Estimated by a model fitted to DFT

monoclinic HfO2 (P21/c), complex of Cd substituting for Hf and a Fe interstitial | ML-estimated HSE06 | binding energy (positive if they attract) (between neutral defects) 5.39 eV
3C-SiC (F-43m), Zr in place of one Si atom beside substitutional N on the C sublattice | estimated HSE06 | binding energy for E_F pinned at the conduction band's bottom 0.57 eV
wurtzite AlN, complex of a single Al vacancy and one Li atom in place of a host Al atom at nearest-neighbour separation | ML-estimated HSE06 | association energy for Li_Al(-2) + v_Al(-2) → Li_Al–v_Al(-4) -1.43 eV
C (Fd-3m), B_C-V_C complex | ML-estimated HSE06 | binding energy associated with B_C(-1) + v_C(0) → B_C–v_C(-1) 2.33 eV
wurtzite GaN, complex of a single Na atom replacing Ga and F at an interstitial site at nearest-neighbour separation | ML-predicted HSE06 | binding energy for E_F pinned at mid-gap 0.27 eV
monoclinic Ga2O3, single Ag atom replacing Ga in the first coordination shell of one P atom in place of a host O atom | surrogate HSE06 | complex binding energy for total charge +3 4.2 eV